A fitted model's guesses for materials that may not exist (not first-principles results).

Formula; Space group; Case; Theory; Remark; Ionization energy [eV]
C18H18O2; P-1; (1-12) surface, from the bulk band edges; ML-HSE06; -; 5.9
BeTe(10-10) slab; P63mc; from the bulk band edges; ML-HSE06; -; 5.5
Cd2Zn5Ti8O22F2(010) slab; P-1; from the bulk band edges; ML-r2SCAN; -; 7.1
Na2Tm(SeO4)2·2H2O(100) slab; P-1; from the bulk band edges; ML-r²SCAN+U; 4f levels left out; 7.5
Li6CaSi2Po3Ir2(20-1) slab; Cm; from the bulk band edges; ML-r2SCAN; -; 3.5
Sr2BeN2; I4/mmm; (101) surface, from the bulk band edges; ML-r2SCAN; -; 1.8
Rb2Se; Fm-3m; (110) surface, from the bulk band edges; ML-HSE06; -; 4.1
K8Sb2Se; P3m1; (01-11) surface, from the bulk band edges; ML-r2SCAN; -; 2.2
Ag2O(102) slab; Cmcm; from the bulk band edges; ML-r2SCAN; -; 5.3
SrSi2; Pnma; (001) surface, from the bulk band edges; ML-HSE06; -; 3.4
RbMgP; P4/nmm; (101) surface, from the bulk band edges; ML-r2SCAN; -; 2.7
BaMoOI4(001) slab; Pbcm; from the bulk band edges; ML-HSE06; -; 6.2
CaSc2O4(012) slab; P21/m; from the bulk band edges; ML-r2SCAN; -; 5.5
MgGeN2(120) slab; Pna21; from the bulk band edges; ML-HSE06; -; 6.3
GdSn3PbO9(120) slab; Pnnm; from the bulk band edges; ML-HSE06; -; 6.8
SrMnSi2O6(10-1) slab; C2/c; from the bulk band edges; ML-HSE06; -; 6.3